# Approximate values from a learned model for known or invented materials

ML-r2SCAN shifted to the HSE06 gap run on K₂Po₂O₅ [P2₁/c] finished: long-wavelength Δn = 0.135
ML-r2SCAN shifted to the HSE06 gap run on BeMo3Se4 [P1] finished: long-wavelength Δn = 0.193
ML-r2SCAN+rVV10 shifted to the HSE06 gap run on O₇H₉N₃Sb [P2₁/c] finished: long-wavelength Δn = 0.051
ML-r2SCAN+rVV10 shifted to the HSE06 gap run on potassium sodium cerium chloride (KNaCeCl₆) [P3̄1c] finished: long-wavelength Δn = 0.0147